Output of a DFT surrogate (not simulated directly).

Fm-3m AcH2(111) on Pa-3 MgSe2(110)
functional: ML-r²SCAN+rVV10 with HSE06 band edges
remark: this method failed a lab check
electron barrier: 0.65 eV

Sr3Sn2O7(100) contacted by MgAu(111)
functional: ML-r²SCAN+rVV10 with HSE06 band edges
remark: this method failed a lab check
electron barrier: 0.21 eV

beryllium aluminate (100) contacted by VNi3(001)
functional: ML-r²SCAN+rVV10 with HSE06 band edges
remark: this method failed a lab check
electron barrier: 4.24 eV

P21/m MoTe2(001) on Pmn21 Cu3AsS4(010)
functional: ML-r²SCAN+rVV10 with HSE06 band edges
remark: this method failed a lab check
electron barrier: 0.34 eV

strontium titanate (100) contacted by TiRe(110), coincidence cell 4
functional: ML-r²SCAN+rVV10 with HSE06 band edges
remark: this method failed a lab check
electron barrier: 0.28 eV

cadmium diarsenide (110) contacted by molybdenum diphosphide (010)
functional: ML-r²SCAN+rVV10 with HSE06 band edges
remark: this method failed a lab check
electron barrier: 0.29 eV

gallium germanium telluride (0001) contacted by niobium(111)
functional: ML-r²SCAN+rVV10 with HSE06 band edges
remark: this method failed a lab check
electron barrier: 0.70 eV

gadolinium orthogallate (001) contacted by silver(111)
functional: ML-r²SCAN+rVV10 with HSE06 band edges
remark: this method failed a lab check; 4f levels left out
electron barrier: 2.52 eV